Estimates for ideal, clean interfaces

monoclinic Ga2O3(100) with a L12 ThRh3(100) overlayer
functional: surrogate r2SCAN+rVV10
remark: this method failed a lab check: work of separation
work of separation: 1.45 J/m²

Cr(110)–ZrSi(210) interface
functional: surrogate r2SCAN+rVV10
remark: this method has passed no lab check, and failed one on pairs that react
work of separation: 3.41 J/m²

cubic GaN(110) with a rhombohedral RbTmO2(0001) overlayer
functional: surrogate r2SCAN+rVV10
work of separation: 0.47 J/m²

La(111)–IrSi(011) interface
functional: surrogate r2SCAN+rVV10
remark: this method has passed no lab check, and failed one on pairs that react
work of separation: 3.44 J/m²

hexagonal WS2(0001) with a rhombohedral MgB9N(0001) overlayer
functional: surrogate r2SCAN+rVV10
work of separation: 0.45 J/m²

Os(0001) on RuB2(210) (ruthenium diboride structure)
functional: surrogate r2SCAN+rVV10
remark: this method has passed no lab check, and failed one on pairs that react
work of separation: 4.21 J/m²

rock-salt LiF(100) with a hexagonal PtSn(10-10) overlayer
functional: surrogate r2SCAN+rVV10
remark: this method failed a lab check: work of separation
work of separation: 0.31 J/m²

Y(0001)–SrMoO4(001) interface
functional: surrogate r2SCAN+rVV10
remark: this method failed a lab check: a work of adhesion's change between two substrates
work of separation: 2.07 J/m²

cubic GaN(100) with an olivine-type BeAl2O4(010) overlayer
functional: surrogate r2SCAN+rVV10
work of separation: 1.78 J/m²

cubic ZrMo2(111) with a hexagonal Nb2AlC(0001) overlayer
functional: surrogate r2SCAN+rVV10
work of separation: 5.94 J/m²

orthorhombic Sc2Te3(001) with a Chevrel-phase Mo3Te4(01-12) overlayer
functional: surrogate r2SCAN+rVV10
remark: this method failed a lab check: work of separation
work of separation: 0.46 J/m²

tetragonal Ta2B(001) with a pyrite-type PdAs2(110) overlayer
functional: surrogate r2SCAN+rVV10
work of separation: 3.43 J/m²

P4/mbm Nb3Si2(110) on R-3m PtCoO2(0001)
functional: surrogate r2SCAN+rVV10
work of separation: 6.88 J/m²

cubic NiAl(111) with a MAX-phase Ti2AlN(0001) overlayer
functional: surrogate r2SCAN+rVV10
work of separation: 4.5 J/m²

P63/mmc Nb2GaC(0001) on Pm-3m Ba3SnO(100)
functional: surrogate r2SCAN+rVV10
work of separation: 2.11 J/m²

NaCl-type LaBi(100) with an AuCu3-type TmIn3(110) overlayer
functional: surrogate r2SCAN+rVV10
work of separation: 1.18 J/m²

CdSb-type ZnAs(100) with a cubic HfW2(100) overlayer
functional: surrogate r2SCAN+rVV10
remark: this method failed a lab check: work of separation
work of separation: 3.67 J/m²

P42/mnm MoO2(101) on I4/mcm TiSb2(112)
functional: surrogate r2SCAN+rVV10
work of separation: 2.13 J/m²

tetragonal PbClF(001) with a rhombohedral LaCuO2(01-12) overlayer
functional: surrogate r2SCAN+rVV10
work of separation: 0.44 J/m²

Cmcm InI(010) on P41212 SiO2(100)
functional: surrogate r2SCAN+rVV10
work of separation: 1.43 J/m²

tetragonal TaMoN(001) with a fcc Rh(100) overlayer
functional: surrogate r2SCAN+rVV10
work of separation: 3.16 J/m²

face-centered cubic Ag(100) with a hexagonal MnAs(10-10) overlayer
functional: surrogate r2SCAN+rVV10
work of separation: 1.51 J/m²

P63/mmc Pt2B(0001) on I4/mcm CuAl2(101)
functional: surrogate r2SCAN+rVV10
work of separation: 3.85 J/m²

NaCl-type LuN(100) with an AuCu3-type TmIn3(110) overlayer
functional: surrogate r2SCAN+rVV10
remark: this method failed a lab check: work of separation
work of separation: 1.22 J/m²